Crystal, Symmetry, System, Theory, Formation energy [eV]
Au₄Zr₃, "R3̄, No. 148", "neutral Au vacancy defect, gold chemical potential at its upper limit", ML-r²SCAN, 1.8
MnMgO₃, "I2₁3, No. 199", "neutral Mn vacancy defect, manganese chemical potential at its upper limit", ML-r2SCAN+U, 10.5